Learned estimates of DFT results for real and hypothetical materials (not first-principles results)

According to ML-r2SCAN+rVV10, R-3m KBiS2(10-14) on P63/mmc Cd(10-11) (remark: this method failed a lab check) has a work of separation of 0.67 J/m².
At the ML-r2SCAN meta-GGA level, Ag6Ga16Ni7 [Fm-3m, #225] shows a plasma frequency of 3.93 eV.
At the ML-r2SCAN meta-GGA level, a-SiO2/(Ag,V)Ox/a-HfO2 (Ag:V = 50:50 in the interlayer) (remark: a learned potential made the glass; this method failed a lab check; the HfO2 is largely crystalline) shows a threshold shift of -0.616 V.
According to ML-r2SCAN meta-GGA, Ta0.4Si0.38La0.14Ti0.08O2.13 glass (remark: a learned potential made the glass) has a formation energy of -3.06 eV/atom.
At the ML-r2SCAN meta-GGA level, K2Te4TlV [I-42m, #121] shows an electronic permittivity by r2SCAN of 8.3.
According to ML-HSE06 hybrid DFT, a (1 0 0) slab of baylissite (K2Mg(CO3)2·4H2O) (from the bulk band edges) has an ionization potential of 6.65 eV.
According to an ML model of the study of adsorption in HSE06+D4 (starting from r2SCAN's structures), a (1 1 0) slab of O4TcV [I41md, #109] has an adsorption energy of H2O by HSE06+D4 of -1.16 eV.
According to ML-r2SCAN meta-GGA, Pd2Pt5Hg2Bi4Ba2 [R-3m] has a predicted band gap of 0.00 eV.